Q: What does ML-r2SCAN give for SrPa2O6 in P-31m (remark: without LO-TO splitting)?
A: The top zone-centre optical mode is 647 cm-1.

Task: estimate the ML-r2SCAN+rVV10 result for Mg3P2 in P4_2nm, No. 102.
Answer: predicted band gap 1.90 eV

Q: What does ML-r2SCAN+rVV10 give for monolayer PbI2 on Ta(110)?
A: The unrelaxed work of separation W_sep is 2.30 J m-2.

Task: estimate the ML-PBEsol result for BiSnGa in I4_1md, No. 109.
Answer: rigidity modulus 18.4 GPa

Task: estimate the ML-r2SCAN+rVV10 result for amorphous W65Pb35 oxide (remark: a learned potential made the glass).
Answer: E 34.3 GPa

Q: What does ML-r2SCAN give for the (102) surface of CrPd in P4/mmm?
A: The electron work function is 4.33 eV.

Task: estimate the ML-r2SCAN result for Ta7RuY8O32 in C2, No. 5.
Answer: rigidity modulus 72 GPa

Q: What does ML-HSE06 give for the (111) surface of Ni3Zn2O8 in P4_332, No. 212 (from the bulk band edges)?
A: The E_vac − E_VBM is 7.67 eV.

Q: What does ML-HSE06 give for Be2C in Fm-3m, No. 225?
A: The predicted band gap is 1.84 eV.

Q: What does an ML model of the study of adsorption in HSE06+D4 (starting from r2SCAN's structures) give for the (10-1) surface of Bi2AgNaO6 in P2_1/c, No. 14?
A: The ΔE_ads(OH) at the HSE06-D4 level is 0.90 eV.

Q: What does ML-r2SCAN with HSE06 band edges give for the PtSn4/Si(100) interface (remark: this method failed a lab check)?
A: The φBn is 0.63 eV.

Task: estimate the ML-r2SCAN+D4 result for the (0001) surface of LaOBr in R-3m.
Answer: surface energy σ 0.07 J m-2

Q: What does ML-r2SCAN+rVV10 with HSE06 band edges give for the InGaN2(110) [Pmc2_1] [wurtzite (10-10)]/Lu2O3(110) [Ia-3] heterojunction?
A: The barrier height for holes going from the film to the substrate is 1.45 eV.

Q: What does ML-r2SCAN give for glassy SiSrON (32.3 at.% Si, 5.7 at.% Sr, 45.2 at.% O and 16.7 at.% N) (remark: a learned potential made the glass)?
A: The predicted electronic gap counting tail states is 3.51 eV.

Q: What does ML-r2SCAN+rVV10 with HSE06 band edges give for the La2SiO5(010) [P2_1/c]/Cu3TaTe4(110) [P-43m] heterojunction?
A: The barrier height for holes going from the film to the substrate is -2.67 eV.

Task: estimate the ML-r2SCAN result for non-crystalline Mo-Y-Ti (34 at.% Y and 15 at.% Ti, balance Mo) (remark: a learned potential made the glass).
Answer: ΔEf 0.27 eV/atom

Q: What does ML-r2SCAN give for a neutral Sc vacancy defect in Sc2CuTe4 in Fd-3m, No. 227 (Sc-rich regime)?
A: The E_f is 5.57 eV.

Task: estimate the ML-r2SCAN result for In6AlCa6Te4As7 in P6_3/mmc, No. 194.
Answer: high-frequency dielectric constant ε∞ (r2SCAN) 10.1

Task: estimate the ML-r2SCAN result for the (11-24) surface of Hf2In2N in P63/mmc.
Answer: electron work function 3.87 eV

Task: estimate the ML-r2SCAN+rVV10 result for amorphous Ga45S55 (remark: a learned potential made the glass).
Answer: ΔEf -0.71 eV/atom

Task: estimate the ML-r2SCAN result for the (0001) surface of Nb2Sr4O9 in P6_3/m, No. 176.
Answer: surface energy σ 0.83 J m-2

Task: estimate the ML-HSE06 result for the (010) surface of α-Al2Ca3N4 (from the bulk band edges).
Answer: E_vac − E_VBM 3.96 eV

Task: estimate the ML-r2SCAN+rVV10 result for Pb8Ba3O7 in Cmcm, No. 63.
Answer: formation energy per atom -1.56 eV/atom

Q: What does ML-r2SCAN give for aluminum in tantalum at 800 K?
A: The free energy of grain boundary segregation is -0.62 eV.